Please note that all values here are machine-learned estimates of the indicated method's results, not actual calculations or measurements. Some random noise has been added.

We consider the Cu(111)/B-ended aluminium diboride-type TaB2(0001) interface after the addition of 8.1 Mg atoms per square nanometre (remark: not checked against measurements), for which the estimated r2SCAN relaxed work of separation (impurity left on the energetically preferred surface) is 2.1 J/m².
Turning to a film of Ag(111) on Mo5Si3(101) (W5Si3 structure) with 9.6e14 atoms/cm² of O at the interface (remark: not checked against measurements), the estimated r2SCAN relaxed work of adhesion amounts to about 0.48 J/m².
The entry for an interface holding a sheet density of 1.3e15 N atoms per cm² between Nb(110) and FeB-type HfSi(210) (remark: not checked against measurements) records the estimated r2SCAN work of separation (relaxed, with the impurity staying on whichever surface gives the lower energy) as about 1.7 J/m2.
In this work, the bulk-to-interface transfer energy (dopant energy at the best interface site minus that in the semiconductor) for one Au atom in an interstitial position at the interface that SiGe(001) forms with Tm (hcp) (remark: an idealized interface) at the estimated r2SCAN level is about -3.13 eV.
Based on estimated HSE06, the association energy (energy released on pairing, with all species neutral) for Sb occupying one Ge site as a nearest neighbour of Cu occupying one Ge site in SiGe (F-43m) is estimated at 1.3 eV.
Applied to one N atom in place of a host C atom adjacent to Cr at a site normally held by Si in 3C-SiC, estimated HSE06 gives the binding energy (neutral pair relative to its separate neutral parts, positive if bound) as 2.2 eV.
When an extra Ag atom between lattice sites at the interface that SiGe(001) forms with Sr5Si3 (remark: an idealized interface) is treated with estimated r2SCAN, the segregation energy (minimum dopant energy over interface sites minus its energy within the semiconductor) is about -2.6 eV.
The total binding energy (fully separated minus clustered, neutral charge states throughout) for the vacancy-centred PAs2V cluster in Si (Fd-3m), according to estimated HSE06, is 5.11 eV.
The entry for a single Nb interstitial with one W atom in place of a host Ge atom as its nearest neighbour in germanium records the estimated HSE06 pairing energy (isolated neutral defects minus neutral pair, positive if bound) as 2.3 eV.
If estimated HSE06 is used for the Zr_Ge substitutional defect and Hf at a site normally held by Ge on neighbouring sites in Ge, the resulting neutral binding energy (referenced to the two isolated neutral defects, positive if pairing is favoured) is 1.5 eV.
Method: estimated HSE06; property: defect-pair binding energy; structure: Cr occupying one Al site in the first coordination shell of a single Bi atom replacing As in zinc-blende AlAs (remark: all defects neutral); value: 0.5 eV.
Estimated r2SCAN interfacial segregation energy for N substituting for Si placed at the amorphous HfSiO4-on-Si(001) interface (remark: an idealized interface; a learned potential made the glass): about -1.53 eV.
